Machine-learning estimates, not calculations

Task: estimate the ML-estimated HSE06 result for K on Ga's site next to interstitial Be in alpha-GaN.
Answer: association energy for K_Ga(-1) + Be_i(+2) → K_Ga–Be_i(+1) 2.14 eV

Q: What does surrogate HSE06 give for substitutional Cu on the Al site with N at a site normally held by O as its nearest neighbour in α-Al2O3?
A: The binding energy at E_F = the conduction band's bottom is -0.93 eV.

Q: What does ML-predicted HSE06 give for one Al atom in place of a host In atom in the first coordination shell of Sr substituting for In in InGaZnO4 in P2/m (an ordered alloy)?
A: The binding energy with pair and constituents neutral is 0.42 eV.

Q: What does ML-estimated HSE06 give for an extra, interstitial copper atom beside a chromium interstitial in diamond (C)?
A: The binding energy, neutral complex from neutral partners is 2.96 eV.